Estimates, from a fitted model

Columns: ML-estimated volume per atom V₀ [Å³]; ML-estimated volume modulus [GPa]; ML-estimated formation enthalpy [eV/atom]
Sm3Sn13Pt4: 23.3 90 -0.64
Cs2BaSiO4: 20.2 48 -2.8
Bi3HN3O4: 14.40 45 -0.58
Na2H4Pd: 13.29 20 -0.29
PrPt3: 17.73 170 -0.8
GdCoO3: 10.54 180 -2.6
Al2CuH4O2F8: 9.62 45 -2.6
YTmS3: 22.6 77 -2.4
BCl3O9: 14.20 14 -0.35
P21/c CsICl4: 33.8 9 -1.1
Ga2P8Se3Br2: 25.1 20 -0.40
H9As5S15: 19.32 11 -0.12
Hf2SeO2N2: 15.20 120 -2.2
CrCoLi: 13.10 90 0.07
P4/nmm SrBrI: 35.1 25 -2.2
K3Er3PF17: 14.54 44 -3.7
P213 AlAg9Se6: 21.7 52 -0.28
HoRhO3 perovskite: 11.29 200 -2.5
TeMo3Se5.25S1.75I6: 31.4 16 -0.34
CeTlIn2: 26.2 62 -0.48
ZrNiB: 12.34 200 -0.72
CaTbPO: 19.39 90 -2.6
Ba0.95Ca0.05Co2As2: 19.72 68 -0.64
Na1.9K0.1SrV3O9: 14.52 44 -2.6
P-421m DyAgS2: 22.1 65 -1.5
In4S9Y2: 22.3 70 -1.3
Au5Li7S6: 17.95 43 -0.9
HfMn12: 12.98 130 -0.07
NiCuSe2: 17.91 77 -0.29
MnC2(SO)2: 16.74 25 -0.8
SrGa2F8: 13.27 52 -3.3
Y2CI2: 27.5 35 -1.2